# Surrogate-model predictions (not calculations)

ML-r2SCAN with HSE06 band edges gives Pt7Cu on AlSb(001) (remark: this method failed a lab check) an electron barrier of 1.05 eV.
ML-r2SCAN+U gives Ba4EuPt3O12 (C2/m) an energy of formation of -2.10 eV per atom.